Machine-learning estimates, not calculations

At the estimated HSE06 level, sodium on the silicon site beside a Hf_C substitution in 4H-SiC shows a neutral complex dissociation energy of 3.81 eV.